Surrogate-model predictions

formula & method & work of separation [J/m²] \\
\hline
P6/mmm LaCu2(10-11) deposited on I-4 Zr3Te(110) & ML-estimated r2SCAN+rVV10 & 2.8 \\
P-6m2 NbN(10-12) on Pm-3m TbZn(100) & ML-estimated r2SCAN+rVV10 & 4.06 \\
Pnma CaZrO3(100) deposited on Immm Na2PtO2(010) & ML-estimated r2SCAN+rVV10 & 1.13 \\
Pm-3m NdCd(111) deposited on P63/mmc Nb4AlC3(0001) & ML-estimated r2SCAN+rVV10 & 3.06 \\